formula & functional & remark & predicted Tauc gap [eV] \\
\hline
89La$_2$O$_3$–11Sc$_2$O$_3$ glass (mol%) & ML-r²SCAN with HSE06's shift & a learned potential made the glass; this method failed a lab check & 4.92 \\
68Y$_2$O$_3$–32Ta$_2$O$_5$ glass (mol%) & ML-r²SCAN with HSE06's shift & a learned potential made the glass; this method failed a lab check & 5.08 \\